Surrogate-model predictions

compound; functional; W_sep [J m-2]
P4/mbm Nb3B2(100) on Fm-3m Al(100); ML-r²SCAN+rVV10; 4.04
CsCl-type SmRh(110)/cubic scandium trialuminide (110) stack; ML-r²SCAN+rVV10; 2.76
trigonal tantalum hemicarbide (01-11)/cubic dysprosium dihydride (111) stack; ML-r²SCAN+rVV10; 2.25
cubic niobium monoxide (100)/monoclinic Pt6Si5(001) stack; ML-r²SCAN+rVV10; 3.83